| formula | symmetry | method | predicted energy band gap [eV] |
|---|---|---|---|
| MgSc10AlW8 | #5 | ML-DFT (r2SCAN) | 0.00 |